Task: estimate the ML-r²SCAN+rVV10 result for Im-3m Fe(100) with a P4/mbm Ta3B2(100) overlayer (remark: this method failed a lab check).
Answer: ideal work of separation (W_sep) 5.20 J/m2

Task: estimate the ML-r²SCAN+rVV10 result for F-43m GaP(110) on C2 Ni5Ge3(001) (remark: this method failed a lab check).
Answer: ideal work of separation (W_sep) 2.01 J/m2

Task: estimate the ML-r²SCAN+rVV10 result for P4mm BaTiO3(100) with a P213 CoSi(100) overlayer, lattice match 2 (remark: this method failed a lab check).
Answer: ideal work of separation (W_sep) 1.60 J/m2

Q: What does ML-r²SCAN+rVV10 give for Pnma Ca2Si(100) on Aea2 Si2CN4(100) (remark: this method failed a lab check)?
A: The ideal work of separation (W_sep) is 1.58 J/m2.

Q: What does ML-r²SCAN+rVV10 give for P63/mmc Pr(0001) with an I41/amd In2S3(001) overlayer (remark: this method failed a lab check)?
A: The ideal work of separation (W_sep) is 2.70 J/m2.

Q: What does ML-r²SCAN+rVV10 give for I4/mmm Ba4Sb2O(001) with a Fm-3m KF(100) overlayer (remark: this method failed a lab check)?
A: The ideal work of separation (W_sep) is 0.37 J/m2.

Task: estimate the ML-r²SCAN+rVV10 result for R-3m CuRhO2(10-14) with a F-43m BeSe(110) overlayer, lattice match 2 (remark: this method failed a lab check).
Answer: ideal work of separation (W_sep) 1.47 J/m2

Task: estimate the ML-r²SCAN+rVV10 result for I4/mcm CuAl2(110) on R-3m Ca2AsI(0001) (remark: this method failed a lab check).
Answer: ideal work of separation (W_sep) 0.24 J/m2

Q: What does ML-r²SCAN+rVV10 give for P42/mnm V8N(100) on Fm-3m Rb2Se(111) (remark: this method failed a lab check)?
A: The ideal work of separation (W_sep) is 0.84 J/m2.

Task: estimate the ML-r²SCAN+rVV10 result for Fd-3m Ge(110) with a R-3m PtCoO2(01-12) overlayer, lattice match 3 (remark: this method failed a lab check).
Answer: ideal work of separation (W_sep) 1.75 J/m2

Task: estimate the ML-r²SCAN+rVV10 result for P3121 AlAsO4(01-12) with a P63/mmc Ti2AlC(0001) overlayer (remark: this method failed a lab check).
Answer: ideal work of separation (W_sep) 4.38 J/m2

Q: What does ML-r²SCAN+rVV10 give for Fm-3m La(100) on P63mc ZnO(11-20) (remark: this method failed a lab check)?
A: The ideal work of separation (W_sep) is 2.79 J/m2.

Q: What does ML-r²SCAN+rVV10 give for Pca21 ZrO2(100) with a Pa-3 PtP2(100) overlayer (remark: this method failed a lab check)?
A: The ideal work of separation (W_sep) is 1.35 J/m2.

Task: estimate the ML-r²SCAN+rVV10 result for Pmmn Ag3Sn(001) with a Fm-3m TbN(100) overlayer (remark: this method failed a lab check).
Answer: ideal work of separation (W_sep) 1.11 J/m2

Q: What does ML-r²SCAN+rVV10 give for I-4 BAsO4(100) with a C2221 Y3TaO7(010) overlayer (remark: this method failed a lab check)?
A: The ideal work of separation (W_sep) is 1.35 J/m2.

Task: estimate the ML-r²SCAN+rVV10 result for Pnnm In4Te3(100) with an I-42d CuAlSe2(101) overlayer (remark: this method failed a lab check).
Answer: ideal work of separation (W_sep) 0.54 J/m2

Task: estimate the ML-r²SCAN+rVV10 result for F-43m GaN(100) with a P-6m2 WC(10-11) overlayer (remark: this method failed a lab check).
Answer: ideal work of separation (W_sep) 5.03 J/m2

Q: What does ML-r²SCAN+rVV10 give for Cmc21 ZrGeTe4(010) with a Fd-3m Ca2Ta2O7(110) overlayer (remark: this method failed a lab check)?
A: The ideal work of separation (W_sep) is 0.27 J/m2.

Task: estimate the ML-r²SCAN+rVV10 result for Amm2 BaTiO3(100) with a P63/mmc Mg3BN3(10-10) overlayer, lattice match 4 (remark: this method failed a lab check).
Answer: ideal work of separation (W_sep) 1.77 J/m2

Task: estimate the ML-r²SCAN+rVV10 result for Pnma Ni2Si(101) on P63/mmc Nb4AlC3(0001) (remark: this method failed a lab check).
Answer: ideal work of separation (W_sep) 4.50 J/m2

Task: estimate the ML-r²SCAN+rVV10 result for F-43m GaAs(100) with a Fd-3m LaRh2(111) overlayer (remark: this method failed a lab check).
Answer: ideal work of separation (W_sep) 2.64 J/m2

Q: What does ML-r²SCAN+rVV10 give for C2/c Ta2O5(111) with a Fm-3m KCl(110) overlayer (remark: this method failed a lab check)?
A: The ideal work of separation (W_sep) is 0.57 J/m2.

Q: What does ML-r²SCAN+rVV10 give for Fm-3m SrTe(100) with a Fd-3m LaRu2(110) overlayer (remark: this method failed a lab check)?
A: The ideal work of separation (W_sep) is 1.24 J/m2.

Task: estimate the ML-r²SCAN+rVV10 result for Pa-3 RuTe2(100) with a Fm-3m RbCl(100) overlayer (remark: this method failed a lab check).
Answer: ideal work of separation (W_sep) 0.27 J/m2

Q: What does ML-r²SCAN+rVV10 give for Pmc21 AlGaN2(010) [wurtzite (10-10)] with a P63/mmc MoSe2(0001) overlayer (remark: this method failed a lab check)?
A: The ideal work of separation (W_sep) is 0.44 J/m2.

Task: estimate the ML-r²SCAN+rVV10 result for Cm InGa3N4(010) [wurtzite (11-20)] with a Fd-3m La2Zr2O7(110) overlayer (remark: this method failed a lab check).
Answer: ideal work of separation (W_sep) 1.04 J/m2

Q: What does ML-r²SCAN+rVV10 give for Pnma Ru2Si(010) with a P63/mmc Ru(0001) overlayer, lattice match 2 (remark: this method failed a lab check)?
A: The ideal work of separation (W_sep) is 5.27 J/m2.

Task: estimate the ML-r²SCAN+rVV10 result for P42/mnm IrO2(100) with a P4/mbm RbAlF4(001) overlayer (remark: this method failed a lab check).
Answer: ideal work of separation (W_sep) 0.24 J/m2

Task: estimate the ML-r²SCAN+rVV10 result for Fm-3m K2O(110) on Fmmm Cs2P3(111), fit 2 (remark: this method failed a lab check).
Answer: ideal work of separation (W_sep) 0.45 J/m2

Q: What does ML-r²SCAN+rVV10 give for R-3m RbDyO2(10-11) with a Pnma Sb2S3(100) overlayer (remark: this method failed a lab check)?
A: The ideal work of separation (W_sep) is 0.60 J/m2.

Q: What does ML-r²SCAN+rVV10 give for R-3 La4Ti3O12(10-14) with a P4/nmm CaHBr(001) overlayer (remark: this method failed a lab check)?
A: The ideal work of separation (W_sep) is 0.37 J/m2.

Q: What does ML-r²SCAN+rVV10 give for F-43m BP(110) with a R-3m KBiS2(10-14) overlayer (remark: this method failed a lab check)?
A: The ideal work of separation (W_sep) is 0.64 J/m2.